The numbers that follow are not calculations or measurements: all are machine-learned estimates of what the specified method would give. Some random noise has been added.

The estimated HSE06 prediction for the complex binding energy (positive = bound) for neutral defects of the Mn_Ge–As_Si pair in zinc-blende Si0.5Ge0.5 (F-43m, compositionally ordered alloy) is 2.2 eV.
In this work, the binding energy of the complex for neutral pair from neutral constituents (positive = bound) for Fe on Si's site next to Sb on Si's site in zinc-blende SiGe (F-43m, an ordered alloy) at the estimated HSE06 level is 1.30 eV.
Result for a Na–Al defect pair (Na_Ge–Al_Ge) in zinc-blende SiGe (an ordered alloy), estimated HSE06 level, binding energy (energy cost of separating the pair) for neutral defects: 0.55 eV.
In the estimated HSE06 description of a N_i-Cl_i pair in diamond-cubic Ge, the complex binding energy for neutral pair from neutral constituents (isolated defects minus complex) is 0.76 eV.
Result for the Cd_Si–Pt_Si center in zinc-blende Si0.5Ge0.5 (chemically ordered alloy), estimated HSE06 level, binding energy (positive if they attract) (between neutral defects): 0.13 eV.
As for silicon-site barium next to silicon-site vanadium in zinc-blende SiGe (F-43m, #216, alloy in an ordered configuration), the binding energy for neutral pair from neutral constituents (isolated defects minus complex) with estimated HSE06 comes out at 1.88 eV.
